Estimates, from a fitted model

# ML-estimated melting point [kelvins]; ML-estimated formation energy [eV/atom]; ML-estimated atomic volume [Å³]; ML-estimated highest zone-centre phonon frequency [cm-1]; ML-estimated α_L [×10⁻⁶ K⁻¹]
Cs3PrIn2F12 1159, -3.2, 18.6, 540, 21.5
BiHgI4 594, -0.37, 41, 160, 28.5
GeO7Ta2 1813, -2.7, 12.6, 980, 3.1
Br4O2Sr6 1333, -2.3, 27, 280, 24.9
EuTaO4 2200, -3.4, 12.6, 800, 6.4
Ca3In2P4 1517, -1.0, 24, 330, 12.8
AuGa3 556, -0.16, 18.2, 200, 17.5
Sb0.92As0.08 777, -0.04, 30, 160, 13.2